Estimated by a model fitted to DFT

At the ML-estimated HSE level, the complex formed by a N antisite on the Ga site and a Sr dopant on a Ga site (NGa–SrGa) in wurtzite GaN (P6_3mc) (remark: shallow levels aren't counted) shows a (+/0) defect level above the top of the valence band of 1.36 eV.
At the ML-HSE level, the complex formed by a Li dopant on a Zn site and Cl in an interstitial position (Li_Zn–Cl_i) in wurtzite ZnO (P6_3mc) shows an Eb (energy cost of separating the pair) for neutral pair from neutral constituents of 3.54 eV.
At the estimated HSE level, the complex formed by a Mg dopant on a Hf site and a Mn dopant on a Zr site (MgHf–MnZr) in ordered Hf0.5Zr0.5O2 (Pc) (long-range-ordered alloy) shows an Eb (energy cost of separating the pair) for Mg_Hf^0 + Mn_Zr^+ ⇌ (Mg_Hf–Mn_Zr)^+ of 0.85 eV.
According to surrogate r²SCAN, Co-vacancy-assisted migration of Co-site Lu in fluorite-type CoSi2 has a migration barrier of 2.75 eV.
According to surrogate HSE, the complex formed by a Sr dopant on an In site and a vacancy on the In sublattice (SrIn–VIn) in ZnGaInO4 (P2/m) (long-range-ordered alloy) has an Eb (energy cost of separating the pair) for Sr_In^- + V_In^3- ⇌ (Sr_In–V_In)^4- of -0.79 eV.
According to ML-estimated HSE, the complex formed by a W dopant on a Hf site and an Y dopant on a Hf site (WHf–YHf) in ferroelectric orthorhombic HfO2 has an Eb (energy cost of separating the pair) for W_Hf^0 + Y_Hf^- ⇌ (W_Hf–Y_Hf)^- of 0.06 eV.
According to surrogate r²SCAN, In-vacancy-assisted migration of In-site Mn in bixbyite In2O3 (2- charge state) has a migration barrier of 2.18 eV.
At the ML-predicted HSE level, C_i migration in orthorhombic Si2N2O (neutral charge state) shows a migration barrier of 1.95 eV.
According to ML-predicted r²SCAN, N-vacancy-assisted migration of N-site Se in WC-type TaN has a migration barrier of 5.18 eV.
At the surrogate HSE level, Sc on Al's site next to Y on Al's site in wurtzite AlN (P63mc) shows an Eb (energy cost of separating the pair) for Sc_Al^0 + Y_Al^0 + e⁻ ⇌ (Sc_Al–Y_Al)^- of 0.06 eV.
At the estimated HSE level, the complex formed by a Cl dopant on a C site and Na in an interstitial position (Cl_C–Na_i) in 4H-SiC (remark: shallow levels aren't counted) shows a (0/−) defect level above the top of the valence band of 3.13 eV.
According to estimated r²SCAN, Fe_i migration in diamond-cubic Ge (2+ charge state) has a migration barrier of 0.44 eV.
According to ML-predicted HSE, Nb on Zr's site next to interstitial Cl in monoclinic ZrO2 (P21/c) has an Eb (energy cost of separating the pair) for Nb_Zr^0 + Cl_i^- ⇌ (Nb_Zr–Cl_i)^- of 0.37 eV.
At the estimated HSE level, the complex formed by a Ge dopant on an Al site and Cl in an interstitial position (Ge_Al–Cl_i) in sapphire (Al2O3) shows an Eb (energy cost of separating the pair) for neutral pair from neutral constituents of 2.31 eV.
At the surrogate HSE level, the complex formed by a Zn dopant on a Ga site and Cl in an interstitial position (Zn_Ga–Cl_i) in zincblende GaAs (F-43m) shows an Eb (energy cost of separating the pair) for neutral pair from neutral constituents of 1.34 eV.
At the ML-estimated HSE level, Pd_i migration in β-Ga2O3 (neutral charge state) shows a migration barrier of 0.36 eV.
At the ML-predicted HSE level, the complex formed by an As dopant on a S site and a C dopant on a S site (AsS–CS) in tungstenite (WS2) (P6_3/mmc) shows an Eb (energy cost of separating the pair) for n-type limit, EF = Ec of -0.27 eV.
According to surrogate r²SCAN, interstitial vanadium diffusion in fluorite-type CaF2 (2+ charge state) has a migration barrier of 2.34 eV.
According to ML-predicted r²SCAN, F migration by the vacancy mechanism in TiSi2 (Fddd) (C54, on Si's site, paired with a vacancy of Si) has a migration barrier of 1.2 eV.
According to surrogate r²SCAN, Re migration by the interstitial mechanism in AlAs (F-43m) (zinc-blende, charge +1) has a migration barrier of 1.51 eV.
According to surrogate r²SCAN, N migration by the vacancy mechanism in CdTe (F-43m) (zinc-blende, on Te's site, paired with a vacancy of Te, charge +3) has a migration barrier of 1.21 eV.
According to surrogate HSE, the complex formed by a substitutional Zn atom and H in an interstitial position (Zn_C–H_i) in cubic diamond (C) has an Eb (energy cost of separating the pair) for neutral pair from neutral constituents of 3.31 eV.
At the estimated HSE level, the complex formed by a Ga dopant on a Si site and a Hf dopant on a Si site (GaSi–HfSi) in β-Si3N4 (P6_3/m) (remark: shallow levels aren't counted) shows a (0/−) defect level above the top of the valence band of 0.64 eV.
At the surrogate HSE level, Fe on Si's site next to Y on Si's site in α-quartz SiO2 (P3221) (remark: shallow levels aren't counted) shows a (2+/+) defect level above the top of the valence band of 0.19 eV.